Estimates, from a fitted model

# ML-estimated refractive index
K0.4Na0.6FeSi3O8: 1.63
I2O7: 1.98
CdO6PbS2: 1.89
Mg3Mo2O9: 1.78
RbZr2Ta3O12 (P21/c): 2.07
NaEuSe2 (Fm-3m): 2.31
KSrGeClO7: 1.58
CsZnH3: 1.72
Cs2Ba2(SO4)3: 1.59
Ni4H6Se4O15: 1.83
RbNa2NdMo2Se9: 2.70
Cd3Bi2H12N3F15: 1.58
TlAlTe2: 3.33
Na2CaTcO4 (P213): 2.00
Al2SiH0.1S4.09F1.9: 1.97